Task: estimate the ML-r2SCAN result for cesium periodate [Pnma, No. 62].
Answer: static dielectric constant 5.72

Task: estimate the ML-r2SCAN+rVV10 result for melt-quenched amorphous TeO2-BaO-ZrO2 (27 mol% BaO and 8 mol% ZrO2, balance TeO2) (remark: a learned potential made the glass).
Answer: formation energy -1.84 eV/atom